Estimates, from a fitted model

For each compound: ML-estimated bulk modulus [GPa]; ML-estimated Youngs modulus [GPa]; ML-estimated volume per atom [Å³/atom]
Pb0.92Ge0.08 | 40 27.5 30
NaY(GeO3)2 | 90 116 13.2
Sc2Te2Se | 44 68 27
N3AlH6 | 25 46.7 8.7
Pd0.1Pt0.9 | 280 176 15.0
Al4GeC4 | 170 254 11.7
YMn7O12 | 180 177 10.2
B0.0025N0.9975 | 2.2 2.95 21
Mg2AsO4F | 100 144 11.3
Mg2.99Y0.01Mn1.5Bi0.5 | 52 72 20
NdCu0.53Ni0.53As2 | 90 109 19.4
Pr2Lu3B6 | 100 168 15.9
CdSe0.92Te0.08 | 52 42.6 28
Cs2SnO3 | 45 51 22
V0.83W0.17O2 | 190 216 10.5
EuTeO4 | 110 128 13.6
Rb2VP2O10 | 32 48.4 15.9
Tl2CuF4 | 32 34.9 17.1
CeAs2S6F2 | 21 28.9 23
cubic ordered Mg0.5Zn0.5 [Pm-3m] | 51 75 17.9
BCsO4Si | 65 101 13.8
GaH3 | 9 19.5 13.2
ReH2F6 | 17 25.1 11.8
NbCuAsF12 | 17 28.5 13.9
Ba2CrReO6 | 160 202 13.0
Ba2Mg3Nb9Si7 | 100 161 19.2
Zr2.86N3.7O0.3 [I-43d] | 220 305 11.1
Bi2N | 53 58 23
GdTl2In2As5 | 59 65 26
Rb3Bi2Cl9 | 15 19.8 32
Ge4Ir2O | 160 165 15.9
WGeO4 | 190 239 10.7